# Estimates from a network trained on simulations for real and hypothetical materials (not first-principles results)

MnZnSe$_2$ (Pmn2$_1$, no. 31), (100) facet, from the bulk band edges | ML-HSE06 | electron affinity 3.7 eV